# Surrogate-model predictions (not calculations)

tetragonal PdRu2Ge (No. 123)
functional: ML-r²SCAN
heat of formation: 0.0 eV atom⁻¹

non-crystalline 43HfO2-30TiO2-27TeO2 (mol%)
functional: ML-r2SCAN+rVV10
remark: a learned potential made the glass
formation energy per atom: -2.9 eV atom⁻¹

amorphous Zr69Al31 oxide
functional: ML-r2SCAN+rVV10
remark: a learned potential made the glass
elastic modulus (E): 144 GPa

triclinic Cu2In2U2ScH4O16 (No. 2)
functional: ML-r2SCAN+U
predicted Eg: 1.6 eV